ML estimates for possibly hypothetical materials:

amorphous silicon aluminum yttrium oxynitride (Al/(Si+Al+Y) = 0.34, Y/(Si+Al+Y) = 0.19, N/(N+O) = 0.34) by ML-r²SCAN (remark: a learned potential made the glass) -> per-atom formation energy -2.47 eV atom⁻¹
Hg3Ge2Se2 (R-3m), (01-18) surface by ML-r²SCAN+rVV10 -> work function 4.49 eV
amorphous C78H22 at 1.807 g/cm³ by ML-r²SCAN+rVV10 (remark: a learned potential made the glass) -> modulus of elasticity in tension 143 GPa
Cd<sub>8</sub>Ag<sub>16</sub>GeSi<sub>7</sub>S<sub>32</sub> (Cm), Al substituting for Si (Al<sub>Si</sub>), defect formation energy minimized over growth conditions by ML-r²SCAN with HSE06 band edges (remark: further charges may be stable) -> ΔH<sub>f</sub> (E<sub>F</sub> = E<sub>VBM</sub> + E<sub>g</sub>/2) 0.04 eV
P63/mmc Ti2AlN(0001) on Pm-3m SrCo(111) by ML-r²SCAN+rVV10 (remark: this method failed a lab check) -> work of separation (WoS) 2.57 J/m²
Ag2GaBSe4 (I-4), neutral B vacancy, B-rich by ML-r²SCAN -> formation energy 1.87 eV
AlGaFe₃Si₃ (No. 12), neutral silicon vacancy defect (v_Si), Si-rich by ML-r²SCAN -> formation energy 1.72 eV
(112) Bi<sub>2</sub>Rh surface (I4/mmm) by ML-r²SCAN+rVV10 -> surface formation energy 0.58 J/m²
amorphous Hf<sub>0.6</sub>Si<sub>0.4</sub>O<sub>1.71</sub>N<sub>0.19</sub> on top of single-layer MoS<sub>2</sub> by ML-r²SCAN with hybrid band edges (remark: a learned potential made the glass; this method failed a lab check) -> conduction band offset (Hf<sub>0.6</sub>Si<sub>0.4</sub>O<sub>1.71</sub>N<sub>0.19</sub> relative to MoS<sub>2</sub>) 2.30 eV
SnCa<sub>2</sub>CsSb<sub>2</sub>S<sub>8</sub> (P1) by ML-r²SCAN -> effective mass (holes) 4.7 m_e
amorphous As26Sb4Se34Ge36 by ML-r²SCAN+D3 (remark: a learned potential made the glass) -> per-atom formation energy -0.04 eV atom⁻¹
Ca2CuP2 (C2/m) by ML-r²SCAN -> ΔE<sub>f</sub> -1.03 eV atom⁻¹
Ga<sub>2</sub>SeS (P321) by ML-r²SCAN -> electron effective mass 0.52 m_e
single-layer ZrNCl supported on Re(10-10) by ML-r²SCAN+rVV10 -> unrelaxed work of adhesion 0.56 J/m²
Ag<sub>2</sub>F(01-11)/CsCl(110) interface by ML-r²SCAN+rVV10 (remark: this method failed a lab check) -> work of separation (WoS) 0.53 J/m²
3C-SiC(110)/Y<sub>3</sub>Ge<sub>5</sub> interface by ML-r²SCAN with HSE06 band edges (remark: this method failed a lab check) -> barrier height Φ<sub>Bn</sub> 0.62 eV